A machine-learned model estimated all of the following values to approximate the stated functional; they are not calculations or measurements. Some random noise has been added.

The entry for a complex of an interstitial Sc atom and the Pt-on-Si substitution at nearest-neighbour separation in SiGe (F-43m) records the ML-predicted HSE06 binding energy (drop in energy from two distant neutral defects to one neutral pair) as 1.9 eV.
Entry for the Ge3PV complex in Si: ML-predicted HSE06 cluster binding energy (isolated neutral vacancy and dopants minus the neutral cluster) = 3.35 eV.
If you need the neutral complex binding energy for an extra C atom between lattice sites paired with a single Fe interstitial at nearest-neighbour distance in germanium, ML-predicted HSE06 gives 2.29 eV.
Within the ML-predicted HSE06 approximation, the pairwise binding energy for a defect pair in SiGe with Nb on the Ge sublattice next to the Zr interstitial (remark: all defects neutral) takes the value 2.0 eV.
For a monovacancy with one Se and one S substituted in its first shell in Si (Fd-3m), we find the ML-predicted HSE06 total neutral-cluster binding energy to be 5.3 eV.
For the binding energy (separated minus paired, all defects neutral) for one Cu atom in place of a host Si atom and substitutional Al in adjacent positions in the silicon lattice, the ML-predicted HSE06 value is 0.6 eV.
The interstitial-to-cluster binding energy obtained with ML-predicted HSE06 for a single Pt interstitial bound to a vacant site bordered by one Ge in substitutional positions in Si (remark: all defects neutral) is 4.99 eV.
Estimated total binding energy for a single GeZn3V defect in silicon (remark: all defects neutral) (ML-predicted HSE06): 5.6 eV.
